Machine-learning estimates for possibly hypothetical materials (not simulated directly).

Task: estimate the ML-r²SCAN with HSE06 band edges result for Cl_O in Ge₂O₆Zr in C2/c (at the allowed chemical potentials that minimize its formation energy) (remark: further charges may be stable).
Answer: formation energy with Fermi level in mid gap 0.6 eV

Task: estimate the ML-r²SCAN+rVV10 with HSE06 band edges result for Hᵢ in AsCa₃Cl₃ in Pm3̄m (at the allowed chemical potentials that minimize its formation energy) (remark: further charges may be stable).
Answer: formation energy with Fermi level in mid gap 1.6 eV

Q: What does ML-r²SCAN with HSE06 band edges give for interstitial N in Mg2Ti3O8 in P63mc (in the growth that favours it most) (remark: further charges may be stable)?
A: The formation energy with Fermi level in mid gap is 4.0 eV.

Q: What does ML-r²SCAN with HSE06 band edges give for P on C's site in Al2CS in P-4m2 (in the growth that favours it most) (remark: further charges may be stable)?
A: The formation energy with Fermi level in mid gap is -0.2 eV.

Q: What does ML-r²SCAN+rVV10 with HSE06 band edges give for Se vacancy in AgGa3P2Se2 in P-4m2 (in the growth that favours it most) (remark: further charges may be stable)?
A: The formation energy with Fermi level in mid gap is 1.4 eV.

Q: What does ML-r²SCAN+rVV10 with HSE06 band edges give for Cl on Se's site in MgSe in F-43m (in the growth that favours it most) (remark: further charges may be stable)?
A: The formation energy with Fermi level in mid gap is -0.2 eV.

Task: estimate the ML-r²SCAN with HSE06 band edges result for V_Si in AlC₂NSi₂ in Pmn2₁ (at the allowed chemical potentials that minimize its formation energy) (remark: further charges may be stable).
Answer: formation energy with Fermi level in mid gap 7.3 eV

Q: What does ML-r²SCAN+rVV10 with HSE06 band edges give for Te on Sb's site in SnSb2Te4 in R3m (in the growth that favours it most) (remark: further charges may be stable)?
A: The formation energy with Fermi level in mid gap is 0.6 eV.

Task: estimate the ML-r²SCAN with HSE06 band edges result for Li on Be's site in Ag2BeGeS4 in I-4 (in the growth that favours it most) (remark: further charges may be stable).
Answer: formation energy with Fermi level in mid gap 0.0 eV

Task: estimate the ML-r²SCAN with HSE06 band edges result for Csᵢ in Cl₂CsF₈Li in C2/m (at the allowed chemical potentials that minimize its formation energy) (remark: further charges may be stable).
Answer: formation energy with Fermi level in mid gap 1.8 eV

Q: What does ML-r²SCAN with HSE06 band edges give for V_K in K₂Ni₃Se₈ in Pbam (at the allowed chemical potentials that minimize its formation energy) (remark: further charges may be stable)?
A: The formation energy with Fermi level in mid gap is 0.5 eV.

Q: What does ML-r²SCAN with HSE06 band edges give for V_O in cuspidine-type Ga₂La₄O₉ (at the allowed chemical potentials that minimize its formation energy) (remark: further charges may be stable)?
A: The formation energy with Fermi level in mid gap is -0.3 eV.